Machine-learning estimates for real and hypothetical materials:

Formula	Space group	Method	Remark	Result
ZrRu2 on top of GaN(10-10)	-	ML-r2SCAN with HSE06 band edges	this method failed a lab check	electron barrier 0.93 eV
SrGa2Te4	I-4	ML-r2SCAN and r2SCAN+rVV10	-	static dielectric constant 13.6